compound; theory; remark; work of separation W_sep [J/m²]
hexagonal Mg (0001) grown on cubic LiBr (100); ML-r²SCAN+rVV10; this method failed a lab check; 0.21
cubic BaO (100) grown on rhombohedral RbHoS2 (10-11); ML-r²SCAN+rVV10; this method failed a lab check; 0.28
P41212 TeO2(100) on Fm-3m CaO(100); ML-r²SCAN+rVV10; this method failed a lab check; 0.74
P63mc ZnO(10-10) on I41md TaAs(001); ML-r²SCAN+rVV10; this method failed a lab check; 3.24
cubic RuAl (110) grown on trigonal Mg3Sb2 (0001); ML-r²SCAN+rVV10; this method failed a lab check; 2.02
cubic Ir (111) grown on scheelite-type CaZnF4 (112); ML-r²SCAN+rVV10; this method failed a lab check; 0.84
orthorhombic BaCl2 (001) grown on cubic GaAs (111)A, lattice match 2; ML-r²SCAN+rVV10; this method failed a lab check; 0.49
delafossite PtCoO2 (0001) grown on cubic ZnS (110); ML-r²SCAN+rVV10; this method failed a lab check; 2.82